Within ML-HSE06, BiInS3 (P21/c) is found to have a high-frequency dielectric constant of 8.2.

Within ML-HSEsol, Ca3Be3In2As6 (Ccce) is found to have a high-frequency dielectric constant of 10.1.